The following values are all machine-learning estimates of the named functional's results, rather than calculations or measurements. Some random noise has been added.

The estimated HSE06 prediction for the pairwise binding energy of interstitial Ti next to substitutional Si on the Ge site in germanium (remark: all defects neutral) is about 0.5 eV.
At the estimated HSE06 level, the defect binding energy (pair and separate parts all uncharged, positive means bound) for SiGe (F-43m) containing one C atom in an interstitial position and Y at a site normally held by Si as nearest neighbours is 1.51 eV.
With the estimated HSE06 functional, the pair binding energy (energy of the isolated neutral defects minus that of the neutral pair) for a pair of adjacent defects in germanium comprising substitutional La on the Ge site and a substitutional Sb atom works out to about 1.9 eV.
In this work, the pairwise binding energy for the first-neighbour pair formed by the O-on-Ge substitution and the Mn_i defect in germanium (remark: all defects neutral) at the estimated HSE06 level is about 2.4 eV.
Going by estimated HSE06, the binding energy (energy released when two neutral defects form a neutral pair) for a single Pd atom replacing Ge and Pd at a site normally held by Ge on neighbouring sites in SiGe (F-43m) should be 0.55 eV.
When Li on a host lattice site in the first coordination shell of one Li atom in an interstitial position in Ge (Fd-3m) is treated with estimated HSE06, the pair stabilization energy (energy saved by combining two neutral defects into a neutral complex) is about 1.3 eV.
In the case of the Ag_i defect attached to the vacancy-dopant cluster Te3V in germanium (remark: all defects neutral), the interstitial-to-cluster binding energy from estimated HSE06 is 1.76 eV.
Q: What is the estimated HSE06 total binding energy (neutral cluster relative to all its separate neutral parts, positive if bound) for a vacancy whose nearest neighbours include one P and three Sn in Ge (Fd-3m)? A: 3.49 eV.
For the neutral binding energy (referenced to the two isolated neutral defects, positive if pairing is favoured) of the nearest-neighbour configuration of a single Ag atom replacing Ge and one W atom in an interstitial position in SiGe, estimated HSE06 yields about 1.45 eV.
The estimated HSE06 result for the interstitial detachment energy (cost of moving the added interstitial far from the cluster, all species neutral) of a single Ag interstitial added to a vacant site bordered by one Se in substitutional positions in germanium is about 3.5 eV.
In the estimated HSE06 description of the Sc_Si substitutional defect and the Mg_Si substitutional defect on neighbouring sites in Si (remark: all defects neutral), the pairwise binding energy is 1.7 eV.
For SiGe with the W interstitial sitting right next to Al at a site normally held by Si, the binding energy (separated minus paired, all defects neutral) at the estimated HSE06 level of theory is about 1.44 eV.
